Estimates for ideal, clean interfaces

estimated r²SCAN+rVV10 predicts that a rhombohedral MoB2(10-11)/hexagonal MoTe2(0001) junction (remark: this method failed a lab check: work of separation) has a work of separation of 1.38 J/m².

estimated r²SCAN+rVV10 predicts that a cubic Mg2Sn(110)/cubic Lu2Ti2O7(110) junction has a work of separation of 1.04 J/m².